Machine-learning estimates, not calculations

monoclinic ZrO2, Cl on the O sublattice in the first coordination shell of Hf on the Zr sublattice by estimated HSE06 -> binding energy (positive if they attract) (Fermi level at the host's own trapped hole's level) -0.04 eV
wurtzite AlN, nitrogen vacancy beside iron substituting for aluminum by estimated HSE06 -> fixed-charge binding energy (q = +3) 0.33 eV
2H-WS2 (space group P63/mmc), strontium in place of one tungsten atom next to yttrium in place of one tungsten atom by ML-predicted HSE06 (remark: shallow levels aren't counted) -> ε(0/-1) − E_V 0.45 eV
hexagonal La2O3, Cl_O bound to a nearest-neighbour O vacancy, q = +1 by ML-estimated HSE06 -> energy barrier for diffusion (excluding formation) 2.75 eV
silicon, substitutional P on the Si sublattice paired with a Co interstitial by ML-predicted HSE06 (remark: shallow levels aren't counted) -> depth of the +2/+1 level below the CBM 0.54 eV
monoclinic HfO2 (space group P21/c), 1NN complex of W on the Hf sublattice with Si occupying one O site by estimated HSE06 -> fixed-charge binding energy for Si_O(-2) + W_Hf(+1) → Si_O–W_Hf(-1) 2.21 eV
ZnTe (space group F-43m), Au migration by the interstitial mechanism, zinc-blende, charge +1 by ML-estimated r2SCAN -> kinetic barrier to long-range diffusion 0.42 eV
bixbyite In2O3 (space group Ia-3), complex of aluminum on the indium site and antimony on the indium site by surrogate HSE06 -> binding energy (positive if they attract) (Al_In(0) + Sb_In(+2) → Al_In–Sb_In(+2)) 0.07 eV